* ScV(BSe3)2 (space group R-3): ML-r2SCAN+U (remark: without LO-TO splitting) highest optical phonon frequency at Γ 728 1/cm
* La2SbTePt2 (space group P-1): ML-r2SCAN+rVV10 (remark: without LO-TO splitting) highest optical phonon frequency at Γ 171 1/cm
* CaLaTl3Ag3F17 (space group Pmn21): ML-r²SCAN (remark: without LO-TO splitting) highest optical phonon frequency at Γ 470 1/cm
* Na4Cu2TiSrO8 (space group P-1): ML-r2SCAN+U (remark: without LO-TO splitting) highest optical phonon frequency at Γ 703 1/cm
* IrAl3 (space group P63/mmc): ML-r²SCAN (remark: without LO-TO splitting) highest optical phonon frequency at Γ 435 1/cm
* Bi5Y3O12 (space group C2): ML-r²SCAN (remark: without LO-TO splitting) highest optical phonon frequency at Γ 613 1/cm
* Rh2Sn2S7 (space group I-4m2): ML-r2SCAN+U (remark: without LO-TO splitting) highest optical phonon frequency at Γ 390 1/cm
* TeS2 (space group P21): ML-r2SCAN+rVV10 (remark: without LO-TO splitting) highest optical phonon frequency at Γ 416 1/cm
* K4Re2OBr10 (space group I4/mmm): ML-r2SCAN+rVV10 (remark: without LO-TO splitting) highest optical phonon frequency at Γ 781 1/cm
* Ge2GaO4 (space group P21/c): ML-r2SCAN+U (remark: without LO-TO splitting) highest optical phonon frequency at Γ 864 1/cm
* BeAl2Te3Se (space group P1): ML-r2SCAN+rVV10 (remark: without LO-TO splitting) highest optical phonon frequency at Γ 452 1/cm
* MgZnS2 (space group Pna21): ML-r²SCAN (remark: without LO-TO splitting) highest optical phonon frequency at Γ 362 1/cm
* Ca2PdGa3 (space group P63/mmc): ML-r²SCAN (remark: without LO-TO splitting) highest optical phonon frequency at Γ 237 1/cm
* SrNiHf2O6 (space group Imm2): ML-r²SCAN (remark: without LO-TO splitting) highest optical phonon frequency at Γ 793 1/cm
* NH4Mn(HCO2)Cl2 (space group C2/c): ML-r2SCAN+U+rVV10 (remark: without LO-TO splitting) highest optical phonon frequency at Γ 3606 1/cm
* Sc5AgS8 (space group I-4): ML-r²SCAN (remark: without LO-TO splitting) highest optical phonon frequency at Γ 349 1/cm
* Ba3Ca3Tm2S9 (space group Pm): ML-HSEsol (remark: without LO-TO splitting) highest optical phonon frequency at Γ 330 1/cm
* TmBiO3 (space group R-3): ML-r²SCAN (remark: without LO-TO splitting) highest optical phonon frequency at Γ 597 1/cm
* BaY2SiO6 (space group P1): ML-HSE06 (remark: without LO-TO splitting) highest optical phonon frequency at Γ 929 1/cm
* Ba3YPtRuO9 (space group C2/m): ML-r²SCAN (remark: without LO-TO splitting) highest optical phonon frequency at Γ 778 1/cm
* C8H12NO5PS2 (space group P21/m): ML-r2SCAN+rVV10 (remark: without LO-TO splitting) highest optical phonon frequency at Γ 3421 1/cm
* CaMg3Zn12S16 (space group I41/a): ML-r2SCAN+rVV10 (remark: without LO-TO splitting) highest optical phonon frequency at Γ 392 1/cm
* Ra6MnS(GaO3)6 (space group P-1): ML-r2SCAN+U (remark: without LO-TO splitting) highest optical phonon frequency at Γ 826 1/cm
* Zn6ZrO8 (space group Fm-3m): ML-r²SCAN (remark: without LO-TO splitting) highest optical phonon frequency at Γ 623 1/cm